These calculated values have been blurred a little, so none is exact.

Within the approximate PBE0 approximation, the charge-state transition level (-1/-2) referenced to the VBM for Ca on Al's site next to Zr on Al's site in alpha-Al2O3 (R-3c) takes the value about 8.3 eV.
The value we adopt for the approximate HSE06 charge-state transition level (+1/0) referenced to the VBM of the Si(Al)–V(N) center in AlN (aluminum nitride) is 3.51 eV.
For reference, the approximate PBE0 charge-state transition level (+1/0) referenced to the VBM for the Hf(La)–Y(La) center in hexagonal lanthana is 5.22 eV.
For the charge-state transition level (0/-1) referenced to the VBM of F on O's site next to F on O's site in cubic Sc2O3 (Ia-3), approximate r²SCAN yields about 4.26 eV.
The approximate r²SCAN result for the charge-state transition level (+1/-1) referenced to the VBM of the C(O)–Zn(Al) center in α-aluminum oxide is about 2.7 eV.
Using approximate HSE06, we find that the charge-state transition level (+1/-1) referenced to the VBM for the F(O)–V(O) center in orthorhombic Si2N2O (disilicon dinitride oxide) (Cmc21) is about 3.65 eV.
The approximate r²SCAN value of the charge-state transition level (+2/+1) referenced to the VBM for the Si(B)–V(N) center in h-boron nitride is about 0.74 eV.
According to approximate HSE06, the charge-state transition level (-4/-5) referenced to the VBM for the P(Si)–Si(Hf) center in zircon-type hafnium orthosilicate (remark: P_Si–Si_Hf(-4) may not be converged; P_Si–Si_Hf(-5) can rearrange into a lower defect; P_Si–Si_Hf(-5) may not be converged; the host may rearrange around P_Si–Si_Hf(-4)) equals 6.53 eV.
The table lists the approximate HSE06 charge-state transition level (+3/+2) referenced to the VBM for the P(In)–Se(P) center in InP (indium(III) phosphide) (remark: at or just beyond a band edge in HSE06) as 0.04 eV.
For the charge-state transition level (0/-1) referenced to the VBM of Ta(Hf) in monoclinic HfZrO4 (HZO) (Pc, ordered alloy phase), approximate r²SCAN yields about 4.6 eV.
Next is the Au(Si)–In(Si) center in Si (silicon) (remark: at or just beyond a band edge in HSE06), where approximate HSE06 puts the charge-state transition level (+2/+1) referenced to the VBM at 0.3 eV.
In the approximate r²SCAN description of the Al(Zn)–O(i) center in monoclinic InGaZnO4 (IGZO) (P2/m, ordered alloy phase), the charge-state transition level (+1/-1) referenced to the VBM is 0.55 eV.
When the W(In)–Zn(Ga) center in monoclinic InGaZnO4 (IGZO) (P2/m, ordered alloy phase) is treated with approximate HSE06, the charge-state transition level (+2/+1) referenced to the VBM is about 2.22 eV.
Going by approximate r²SCAN, the charge-state transition level (-1/-3) referenced to the VBM for the F(O)–V(Hf) center in hafnon (hafnium orthosilicate) should be about 1.4 eV.
According to approximate PBE0, the charge-state transition level (0/-1) referenced to the VBM for the In(Zn)–V(Zn) center in ZnO (zinc(II) oxide) equals about 1.64 eV.
According to approximate r²SCAN, the charge-state transition level (+3/+1) referenced to the VBM for the C(Ga)–C(N) center in GaN (gallium(III) nitride) (remark: the host may rearrange around C_Ga–C_N(+3)) equals about 0.03 eV.
